Surrogate-model predictions

[surrogate r2SCAN+rVV10] Li(110) on a CrB-structured VB(111) substrate (remark: this method has passed no lab check, and failed one on pairs that react): work of separation = 2.18 J/m²
[surrogate r2SCAN+rVV10] I4/mmm HfH2(101) on Fm-3m Na2Te(111) (remark: this method failed a lab check: work of separation): work of separation = 0.44 J/m²